# Properties predicted by machine learning for known or invented materials (not calculations)

ML-r2SCAN+rVV10 with HSE06 band edges gives SrHfO₃(001) with a Cu₃Au(111) overlayer an n-type Schottky barrier height of 2.31 eV.
ML-r2SCAN+rVV10 gives amorphous La₀.₅₅Zr₀.₃₃Hf₀.₁₂O₁.₇₂₅ (remark: a learned potential made the glass) a modulus of elasticity of 101 GPa.